Formula & Space group & System & Theory & Remark & Result \\
\hline
Ho$_2$Er$_2$ScSbTe$_2$ & I4/mmm, tetragonal & (110) surface plane & ML-r2SCAN meta-GGA & - & surface energy 0.78 J/m2 \\
amorphous Ga53Ta37Co10 oxynitride with 35% N & - & - & an ML model of a learned potential & - & density 5.89 g/cm³ \\
Co$_2$FeAu$_3$O$_6$ & C2/m, monoclinic & - & ML-HSE06, on the structure from r2SCAN+U & - & electronic permittivity 9.0 \\
Y3Ni2Cu9 & Immm & - & ML-r2SCAN meta-GGA & - & energy of formation -0.20 eV/atom \\
Er5TeS4 & I4/m & - & ML-r2SCAN+rVV10 & - & shear modulus 46.6 GPa \\
SrGeTeO$_6$(0001)/hexagonal MoTe$_2$(0001) junction & - & - & ML-r2SCAN+rVV10 with HSE06 band edges & - & valence offset (film less substrate) -1.01 eV \\
monolayer GaS on PdTe2 & - & - & ML-r2SCAN+rVV10 with HSE06 band edges & this method failed a lab check & electron barrier 1.12 eV \\
Ta$_2$NbV$_2$W$_2$C$_6$ & Pm, monoclinic & (001) surface plane & ML-DFT (PBEsol) & - & work function 4.01 eV \\